Within ML-r2SCAN+rVV10, the Zn(0001)/V2O5(001) (shcherbinaite type) interface (remark: this method failed a lab check) is found to have an interface separation energy of 0.65 J m-2. Os(0001) on SiC(10−10) (4H structure) was studied in ML-r2SCAN+rVV10 (remark: this method failed a lab check), where its interface separation energy equals 3.58 J m-2. the Tl(0001)/InTaO4(−111) (wolframite type) interface was studied in ML-r2SCAN+rVV10 (remark: this method failed a lab check), where its interface separation energy equals 0.63 J m-2. Within ML-r2SCAN+rVV10, the In(101)/Al-terminated LiAlO2(101) (γ-LiAlO2 type) interface (remark: this method failed a lab check) is found to have an interface separation energy of 0.91 J m-2.